compound, space group, system, functional, result
"Cu (111)/SnTe (100), coincidence cell 4", -, -, ML-r2SCAN+rVV10, dipole potential step across the interface 0.8 eV
CaBe2N2, P-3m1, -, ML-r2SCAN+rVV10, density 3.0 g/cm³
NaSc2HfO2N2, R-3m, -, ML-r2SCAN+rVV10, S-wave velocity VS 4.2 km/s
Cr2Ni6Pd, Imm2, -, ML-r2SCAN meta-GGA, magnetisation μ0M 0.08 T
Sr3Sb5, R-3m, -, ML-r2SCAN+rVV10, electronic density of states at the Fermi level N(EF) 0.37 per eV per atom
TiY3C2Se2, P3m1, -, ML-r2SCAN meta-GGA, lowest principal unscreened plasma frequency 0.8 eV
HAsMoO5, P21/c, -, ML-r2SCAN+rVV10, lattice vibrational free energy at 298 K 74 meV/atom
AlGaScLa, Pcca, -, ML-r2SCAN meta-GGA, maximum ρλ over the transport axes 30 ×10⁻¹⁶ Ω m²
Sn9Zn6MnTa2La12, P-62m, -, ML-r2SCAN meta-GGA, bulk modulus 60 GPa
Mg2Ba2P3, C2/m, at 300 kelvin, ML-r2SCAN+rVV10, lattice thermal conductivity κL 2.9 W/mK
Cu3PtY2Ge4, P42/nmc, -, ML-r2SCAN meta-GGA, reflectivity (550 nm) 54 %
Sc2CdO4, Fd-3m, -, ML-r2SCAN+U+rVV10, predicted minimum direct band gap 3.4 eV